Machine-learning estimates, not calculations

Crystal; Space group; Case; Functional; Result
monoclinic HfO2; P21/c; missing O atom paired with an extra, interstitial Be atom; ML-predicted HSE06; binding energy (positive if they attract) (between neutral defects) 1.1 eV
wurtzite GaN; -; Y on Ga's site next to Y on Ga's site; surrogate HSE06; binding energy (positive if they attract) (Fermi level at the conduction band's bottom) -0.11 eV